These calculated values have been blurred a little, so none is exact.

Approximate HSE Eb (neutral defects, positive if bound) for Ga replacing Al next to Zn replacing Al in wurtzite AlN: -0.08 eV.
This section concerns a Si vacancy next to a Li interstitial in low quartz (SiO2) (remark: the host may rearrange around v_Si–Li_i(0)), whose Eb (neutral defects, positive if bound) in approximate HSE is 5.06 eV.
Within the approximate HSE approximation, the Eb (neutral defects, positive if bound) for Hf replacing Y next to Hf replacing Y in cubic Y2O3 (#206) takes the value 0.39 eV.
Next is Mn replacing Ga next to Si replacing Ga in wurtzite GaN, where approximate HSE puts the Eb (neutral defects, positive if bound) at about 2.30 eV.
The short answer is that the approximate HSE Eb (neutral defects, positive if bound) for interstitial O next to interstitial O in alpha-quartz SiO2 is about 1.95 eV.
Q: What is the approximate HSE Eb (neutral defects, positive if bound) for Mg replacing Al next to a La vacancy in rhombohedral LaAlO3 (remark: the host may rearrange around Mg_Al–v_La(0))? A: 1.2 eV.
The approximate HSE result for the Eb (neutral defects, positive if bound) of a divacancy (V2) in diamond (C) is about 3.78 eV.
Method: approximate HSE; property: Eb (neutral defects, positive if bound); structure: Be replacing Ga next to Si replacing Sb in zinc blende GaSb (#216); value: -0.57 eV.
The approximate HSE functional places the Eb (neutral defects, positive if bound) for Al replacing Si next to C replacing O in quartz (SiO2) (#154) (remark: Al_Si–C_O(0) has rearranged away from the named sites) at about 2.28 eV.
Note that the approximate HSE Eb (neutral defects, positive if bound) for Mg on Si's site next to a vacancy of Si in 4H-SiC (P63mc) (remark: Mg_Si–v_Si(0) can rearrange into a lower defect; Mg_Si–v_Si can rearrange into a lower defect; v_Si can rearrange into a lower defect) is about 1.12 eV.
The table lists the approximate HSE Eb (neutral defects, positive if bound) for interstitial H next to interstitial H in CaF2 (Fm-3m) as about 4.59 eV.
Property: Eb (neutral defects, positive if bound); system: Al replacing Zn next to Li replacing Zn in zinc blende ZnSe (#216); approximate HSE value: 2.59 eV.
With exchange and correlation described by approximate HSE, the Eb (neutral defects, positive if bound) for Al replacing La next to Al replacing La in A-La2O3 is about 0.5 eV.
Approximate HSE puts the Eb (neutral defects, positive if bound) for Mg replacing Hf next to Ti replacing Hf in monoclinic HfO2 at about -0.31 eV.
In the approximate HSE description of Mg on Cu's site next to a vacancy of O in Cu2O (Pn-3m) (remark: Mg_Cu–v_O(0) has rearranged away from the named sites), the Eb (neutral defects, positive if bound) is 0.17 eV.
In approximate HSE, the Eb (neutral defects, positive if bound) associated with Li on Zn's site next to a vacancy of Zn in zinc-blende ZnSe (F-43m) (remark: Li_Zn–v_Zn can rearrange into a lower defect) is 1.35 eV.
